{"formula": "RbCaF3(100) (Pm-3m) on top of Sc2Se3(001) (Fddd)", "xc": "ML-r²SCAN+rVV10 with HSE06 band edges", "E_v(RbCaF3) - E_v(Sc2Se3) [eV]": -5.05}
{"formula": "ErScO3", "sg": "Pnma", "case": "(001) surface, from the bulk band edges", "xc": "ML-DFT-HSE06", "remark": "4f levels left out", "VBM depth below vacuum [eV]": 6.62}